Machine-learning estimates for materials that may not exist (not simulated directly):

## Ba<sub>2</sub>La<sub>2</sub>Si<sub>4</sub>O<sub>13</sub> (C2/c)
ML-DFT-r2SCAN results
hole mass: 10 m_e